Estimated by a model fitted to DFT

Compound  Symmetry  Case  Theory  Remark  Result
Y2O3  -  P_i, q = +5, bixbyite  estimated HSE06  -  energy barrier for diffusion (excluding formation) 2.81 eV
monoclinic HfO2  -  single Zr atom replacing Hf as a nearest neighbour of P at a site normally held by O  ML-HSE06  -  stabilization energy of the pair in P_O(+7) + Zr_Hf(0) → P_O–Zr_Hf(+7) 0.04 eV
low quartz (SiO2)  -  Ag_Si-H_i complex  ML-predicted HSE06  shallow levels aren't counted  0/-1 charge-state transition energy above the VBM 2.16 eV
cubic BN  -  interstitial Y atom, q = +1  surrogate r2SCAN  -  diffusion barrier 1.86 eV
diamond cubic Si  Fd-3m  Ta atom occupying a Si site beside substitutional Ga on the Si sublattice  ML-estimated HSE06  -  complex binding energy, Ga_Si(-1) + Ta_Si(+1) → Ga_Si–Ta_Si(0) 0.74 eV
rhombohedral LaAlO3  R-3c  Ta_Al-Zr_Al complex  surrogate HSE06  shallow levels aren't counted  (+3/+2) level measured from the valence band maximum 4.25 eV
zinc-blende InP  -  Zn_In substitutional defect and Sb on the In sublattice on neighbouring sites  estimated HSE06  -  binding energy (positive if they attract) (Sb_In(+2) + Zn_In(-1) → Sb_In–Zn_In(+1)) 0.59 eV
InGaZnO4  P2/m  nearest-neighbor pair of Re on the Zn site and O substituting for Ga, an ordered alloy  ML-estimated HSE06  shallow levels aren't counted  transition level for +3/+2 relative to the VBM 1.43 eV